Approximate values from a learned model for known or invented materials (not calculations):

When triclinic K5Ga2Fe2Cl14 [P-1, #2] is calculated with ML-r²SCAN+U+rVV10, the hole effective mass along [001] is 13.5 m_e. We ran ML-DFT (r2SCAN) on triclinic CsAu(IO3)4 [P1, #1] and found that its highest phonon frequency ω_max is 865 cm^-1. We ran ML-DFT (r2SCAN) on triclinic Mn3RhSi [P1, #1] and found that its VLT (10 nm film) is 20.9 %. When monoclinic BaCaAl4Si2 [P2/m, #10] is calculated with ML-DFT (r2SCAN), the ωp,max is 3.74 eV. When orthorhombic La2CrB10 [Pbam, #55] is calculated with ML-DFT (r2SCAN), the width of the energy range where the principal components of Re ε differ in sign is 0.000 eV. We ran ML-DFT (r2SCAN) on orthorhombic CdAuS2 [Cmmm, #65] and found that its reflectance (λ = 450 nm) is 24.1 %. When monoclinic KCu7CdO2(SO3)2Cl9 [C2/m, #12] is calculated with ML-DFT (r2SCAN), the crystal density is 3.46 g/cc. We ran ML-DFT (r2SCAN) on rhombohedral HgTaF6 [R-3, #148] and found that its highest phonon frequency ω_max is 692 cm^-1. We ran ML-DFT (r2SCAN) on rhombohedral Sc2AlC [R3m, #160] and found that its plasma frequency along the direction where it is lowest is 0.74 eV. When triclinic Ca2B2O5 [P-1, #2] is calculated with ML-r²SCAN with spin–orbit coupling, the spin-splitting coefficient αCB is 0.0000 eV Å. When monoclinic Pd4B [Pm, #6] is calculated with ML-DFT (r2SCAN), the net spin moment is 0.000 μ_B/atom. When Zn on Si's site in Mg2SnSiP4 [I-4] is calculated with ML-r²SCAN+rVV10, against HSE06's band edges, the deepest defect transition level, from the nearer of the VBM and CBM is 0.75 eV.